At the ML-r²SCAN level, monoclinic Ca2CeGaRh3O10 [Pm] shows a K0 of 190 GPa.

At the ML-r²SCAN level, the (11-20) surface plane of rhombohedral HgCd3Nb4O14 [R-3m] shows an IP of 6.30 eV.